Estimated by a model fitted to DFT

At the ML-predicted HSE06 level, the Cu interstitial with As at a site normally held by B as its nearest neighbour in c-BAs shows a binding energy (positive if they attract) (Fermi level at mid-gap) of 0.32 eV.

At the ML-estimated HSE06 level, a nearest-neighbor pair of Re on the Mo site and Ga in place of one Mo atom in 2H-MoS2 (remark: shallow levels aren't counted) shows a transition level for 0/-1 relative to the VBM of 0.11 eV.

According to ML-predicted HSE06, the O vacancy next to an extra, interstitial Fe atom in tetragonal SnO has a charge-neutral pair binding energy of 0.88 eV.

According to ML-estimated HSE06, one W atom in place of a host Ga atom adjacent to one Ag atom in place of a host Ga atom in zinc-blende GaAs has a binding energy for E_F pinned at mid-gap of 0.82 eV.

According to estimated HSE06, Al on Sn's site next to Si on Sn's site in rutile SnO2 (remark: shallow levels aren't counted) has a +2/+1 level below the conduction band minimum of 2.77 eV.

According to surrogate HSE06, the Ta_Ge-V_Ge pair, q = +2 in germanium has a migration energy of 1.72 eV.

According to ML-HSE06, the Zn-on-Si substitution and a single K interstitial side by side in SiGe, ordered as zinc blende (the real alloy is random) has a binding energy (attraction positive) for Zn_Si(-1) + K_i(+1) → Zn_Si–K_i(0) of 0.58 eV.

According to surrogate HSE06, one Ta atom in place of a host Hf atom as a nearest neighbour of Li at a site normally held by Hf in monoclinic HfO2 in P21/c has an energy lowering upon pairing, Li_Hf(-3) + Ta_Hf(+1) → Li_Hf–Ta_Hf(-2) of 0.94 eV.

At the ML-estimated r2SCAN level, interstitial Ru atoms in the +1 charge state in BN (hexagonal) shows a migration barrier of 0.5 eV.

At the ML-estimated HSE06 level, a complex of a vacant N site and the Sr_Si substitutional defect at nearest-neighbour separation in β-Si3N4 (remark: shallow levels aren't counted) shows a +1/-1 level relative to the VBM of 1.68 eV.

According to ML-HSE06, the 1NN complex of the Na-on-Mg substitution with one Nb atom in place of a host Mg atom in rock-salt MgO (remark: shallow levels aren't counted) has a location of ε(+2/+1) above the valence band edge of 2.95 eV.

According to ML-r2SCAN, interstitial W in charge state +4 in TiO2 (rutile) has a rate-limiting migration barrier of 1.68 eV.